# Predictions of a model fitted to DFT for real and hypothetical materials (not first-principles results)

ML-DFT (r2SCAN) run on Sc2Ni3PdP4 (P-4m2) finished: resistivity times mean free path = 18 ×10⁻¹⁶ Ω m²